compound & symmetry & system & functional & remark & result \\
\hline
MnZn$_{4}$Cr$_{7}$Pb$_{4}$O$_{24}$ & P-1, triclinic & - & ML-r2SCAN+U & without LO-TO splitting & highest zone-center phonon 734 cm⁻¹ \\
PKU-5 (Al4B6O15) & - & Ho on Al's site & ML-r2SCAN with HSE06 band edges & further charges may be stable; 4f levels left out & transition level above valence band (+1/0) 1.20 eV \\